At the ML-r2SCAN+rVV10 level, Be<sub>3</sub>AlZn<sub>7</sub>InS<sub>13</sub> [I4mm] shows a formation energy of -0.99 eV/atom. According to ML-r2SCAN+rVV10, melt-quenched amorphous 29.9Nb<sub>2</sub>O<sub>5</sub>–44.2TiO<sub>2</sub>–26SiO<sub>2</sub> (mol%) (remark: a learned potential made the glass) has a density of 3.78 g/cm³. At the ML-r2SCAN+rVV10 level, Y2PuTl2In3Se9 [C2/m] shows a predicted E<sub>gap</sub> of 0.15 eV. At the ML-r2SCAN on a learned potential's paths level, Li diffusion via vacancies in RbLiW<sub>3</sub>O<sub>10</sub> [Pnma] (ion charge: 1, path: the easiest) shows a diffusion barrier of 1.28 eV. At the ML-r²SCAN level, ErHgSn [P6<sub>3</sub>mc] shows a formation energy of -0.54 eV/atom. At the ML-r²SCAN level, Y2Cu2SiZr [Immm] shows an unscreened plasma frequency of 2.85 eV. At the ML-r²SCAN level, the C_N–N_C double antisite in C<sub>12</sub>H<sub>8</sub>Cl<sub>3</sub>NO<sub>2</sub>S [P-1] (charge: 0) shows an antisite pair formation energy (nearby sites) of 1.43 eV. At the ML-r²SCAN level, Ac4Au2O9 [P2] shows a predicted E<sub>gap</sub> of 2.09 eV. According to ML-r2SCAN and r2SCAN+rVV10, LaTlSnTe3 [P21/m] has an ε(0) of 26.8. According to ML-r2SCAN+rVV10, melt-quenched amorphous 75.9HfO<sub>2</sub>–17.1SnO<sub>2</sub>–7Ta<sub>2</sub>O<sub>5</sub> (mol%) (remark: a learned potential made the glass) has a density of 8.82 g/cm³. At the ML-r2SCAN+rVV10 level, Sb (0001)/1L-SnS shows a work of separation without relaxation of 0.35 J/m^2. According to ML-r2SCAN+rVV10 with HSE06 band edges, Ge<sub>2</sub>Sb<sub>2</sub>Te<sub>5</sub> (0001) (P-3m1) covered by LaMg (111) (Pm-3m) (remark: this method failed a lab check) has an electron barrier height of 0.08 eV. According to ML-r2SCAN+rVV10, melt-quenched amorphous 39Ta<sub>2</sub>O<sub>5</sub>–52.9TiO<sub>2</sub>–8.1Al<sub>2</sub>O<sub>3</sub> (mol%) (remark: a learned potential made the glass) has a formation energy per atom of -3.12 eV/atom. According to ML-r²SCAN, Ca4Ir3PdAu8 [P2] has an unscreened plasma frequency of 3.00 eV. At the ML-r2SCAN+rVV10 with HSE06 band edges level, Y<sub>2</sub>SiO<sub>5</sub> (10-1) (C2/c) covered by Pd<sub>3</sub>S (001) (Cmcm) (remark: this method failed a lab check) shows an electron barrier height of 2.96 eV. According to ML-r2SCAN+U, Li<sub>5</sub>Co<sub>2</sub>O<sub>5</sub> [C2/c] has an electron effective mass of 11.9 m₀. According to ML-r2SCAN with HSE06's shift, melt-quenched amorphous 66.3HfO<sub>2</sub>–26.7SiO<sub>2</sub>–7Sc<sub>2</sub>O<sub>3</sub> (mol%) (remark: a learned potential made the glass; this method failed a lab check) has a predicted Tauc gap of 5.72 eV. According to ML-r²SCAN, a Pt<sub>3</sub>Co gate electrode on a-HfO<sub>2</sub> (remark: a learned potential made the glass) has an ideal work of separation with unrelaxed surfaces of 1.67 J/m^2. According to ML-r²SCAN, Sc<sub>6</sub>SiB<sub>2</sub>Ir<sub>3</sub>C<sub>6</sub> [R-3m] has a bulk resistivity at room temperature of 48 micro-ohm cm. According to ML-r²SCAN, Sc<sub>3</sub>Zr<sub>2</sub>N<sub>5</sub> [C2/m] has a K<sub>0</sub> of 234 GPa. At the ML-r²SCAN level, Th<sub>2</sub>ZrN<sub>3</sub> [P4/nmm] shows an unscreened plasma frequency of 5.13 eV. According to ML-r²SCAN, ZnCoAs<sub>4</sub> [I4/mcm] has a formation energy of -0.01 eV/atom. At the ML-HSE06 level, CrWF<sub>7</sub>(001) surface [P4<sub>2</sub>/mmc] (from the bulk band edges) shows a valence band maximum below the vacuum level of 7.45 eV. According to ML-r²SCAN, Ni<sub>2</sub>HfTe(100) surface [Fm-3m] has a DFT-r2SCAN adsorption energy of atomic hydrogen of -0.44 eV.